Machine-learned estimates follow: all values approximate what the named method would give, and none is a calculation or measurement. Some random noise has been added.

In the ML-estimated r2SCAN description of the Pd interstitial at the buried interface of a-Ta0.8B0.2O2.3-covered Si3Ge(001) (remark: an idealized interface; a learned potential made the glass), the segregation energy (final minus initial energy as the dopant leaves the semiconductor interior for the best interface site) is -0.05 eV.
Our ML-estimated r2SCAN estimate of the segregation energy (best interface site versus semiconductor bulk, negative values favour pile-up) for Li at an interstitial site at the junction of Pt2Si and Si(111) (remark: an idealized interface) is about -1.0 eV.
Note on the Te_Si substitutional defect where a-Ta0.6Si0.4O2.3 meets Si(001) (remark: an idealized interface; a learned potential made the glass): segregation energy (energy change on moving the dopant from inside the semiconductor to its most stable interface site) with ML-estimated r2SCAN is about -0.9 eV.
The work of separation (relaxed separated slabs minus the joined interface, per unit area, with the impurity on its preferred side) for the Cu(001)/WC-terminated W2C(110) (ζ-Fe2N type) stack with 2.5e14 atoms/cm² of S between the layers (remark: this method has passed no lab check, and failed one on pairs that react), according to ML-estimated r²SCAN+rVV10, is about 2.6 J m⁻².
The binding energy of the complex for neutral pair from neutral constituents (> 0 is attractive) for Cr on Si's site next to interstitial Na in diamond cubic Si (Fd-3m), according to ML-estimated HSE06, is about 1.68 eV.
For a system consisting of the Rh(001)/LiNbO3(11-20) (lithium niobate type) interface after the addition of 1 ML of F (remark: this method failed a lab check: a work of adhesion's change between two substrates), the ML-estimated r²SCAN+rVV10 work of adhesion (energy per area to part the interface into relaxed surfaces, leaving the impurity where the energy is lower) is about 0.5 J m⁻².
The value we adopt for the ML-estimated r2SCAN work of separation (relaxed, with the impurity staying on whichever surface gives the lower energy) of Pt(111) on InTaO4(-111) (wolframite type) with 3.5e14 Cl atoms per square centimetre between them (remark: not checked against measurements) is about 0.1 J m⁻².
For a film of Ni(111) on HfSiO4(100) (zircon type) with an amount of Al equivalent to 1/4 ML at the interface (remark: not checked against measurements), the ML-estimated r2SCAN work of adhesion (energy per area to part the interface into relaxed surfaces, leaving the impurity where the energy is lower) is about 1.1 J m⁻².
Here the attachment energy (one extra neutral interstitial joining a neutral cluster, positive if bound) for the vacancy-centred SV cluster in Si with the O interstitial attached is given by ML-estimated HSE06 as about 2.46 eV.
Applied to Sr replacing Ge paired with O replacing Ge in zinc-blende Si₀.₅Ge₀.₅ (F4̄3m, an ordered alloy), ML-estimated HSE06 gives the binding energy (positive if they attract) (between neutral defects) as 3.3 eV.
If you need the binding energy (positive if they attract) (between neutral defects) for a N interstitial neighboring a W interstitial (N_i–W_i) in rutile germanium(IV) oxide (P42/mnm, tetragonal), ML-estimated HSE06 gives 4.4 eV.
For the total binding energy (neutral cluster relative to all its separate neutral parts, positive if bound) for a vacancy decorated with two Sn and two Mg on adjacent substitutional sites in diamond-cubic Ge, the ML-estimated HSE06 value is 4.1 eV.
For reference, the ML-estimated HSE06 binding energy for neutral defects (positive if bound) for the (Cl_O–Nbᵢ) defect complex in rutile GeO₂ (P4₂/mnm, #136) is -0.3 eV.
For a single Cl interstitial at the interface that Si(110) forms with La2Ni3 (remark: an idealized interface), ML-estimated r2SCAN gives the best-site segregation energy as -5.04 eV.
Question: For the defect in elemental silicon-I made by adding an extra Co atom between lattice sites to the dopant-decorated vacancy Bi3V (remark: all defects neutral), what is the stepwise interstitial binding energy in ML-estimated HSE06? Answer: 1.2 eV.
The value we adopt for the ML-estimated HSE06 association energy (energy released on pairing, with all species neutral) of an added B atom on top of the layer taken up by the Se monovacancy in monolayer WSe2 is about 3.6 eV.
What does ML-estimated r2SCAN give for the dopant segregation energy (positive if the dopant prefers the semiconductor interior to every interface site) of an extra S atom between lattice sites where AuSn (relaxed from COD 1510301) meets Si(001) (remark: an idealized interface)? -4.1 eV.
